Estimates for ideal, clean interfaces

Fm-3m Cu(110) on Fd-3m Bi2Ru2O7(100) by estimated r2SCAN+rVV10 → work of separation 1.99 J/m²
Pnma Pt2Ge3(001) on P-3m1 ZrTe2(0001) by estimated r2SCAN+rVV10 → work of separation 0.6 J/m²
Na(100) [Im3̄m] on a ZnSnP₂(110) [I4̄2d] substrate by estimated r2SCAN+rVV10 (remark: this method failed a lab check: work of separation) → work of separation 1.29 J/m²
Pmn21 WTe2(001) on I4/mcm CsN3(110) by estimated r2SCAN+rVV10 (remark: this method failed a lab check: work of separation) → work of separation 0.12 J/m²
Na(110) [Im3̄m] on a RbLaSe₂(0001) [R3̄m] substrate by estimated r2SCAN+rVV10 (remark: this method failed a lab check: work of separation) → work of separation 0.38 J/m²
Ti₃SiC₂(0001) [P6₃/mmc] on a RuTe₂(111) [Pa3̄] substrate by estimated r2SCAN+rVV10 (remark: this method failed a lab check: work of separation) → work of separation 3.38 J/m²
MoSi₂(110) [I4/mmm] on a Be(0001) [P6₃/mmc] substrate by estimated r2SCAN+rVV10 → work of separation 3.03 J/m²
YCo₅(101̄0) [P6/mmm] on a TiC(100) [Fm3̄m] substrate by estimated r2SCAN+rVV10 → work of separation 3.18 J/m²